Estimates for ideal, clean interfaces

[ML-estimated r²SCAN+rVV10] CdSe (110) (F-43m)/ScPtSb (100) (F-43m) interface: work of separation = 0.89 J/m²
[ML-estimated r²SCAN+rVV10] Co (0001) (P63/mmc)/HfSiS (001) (P4/nmm) interface: work of separation = 1.69 J/m²
[ML-estimated r²SCAN+rVV10] Pm-3m Ti3InN(110) on Pnma PbCl2(100) (remark: this method failed a lab check: work of separation): work of separation = 2.26 J/m²
[ML-estimated r²SCAN+rVV10] TiGa3 (001) (I4/mmm)/HfS3 (001) (P21/m) interface (remark: this method failed a lab check: work of separation): work of separation = 1.41 J/m²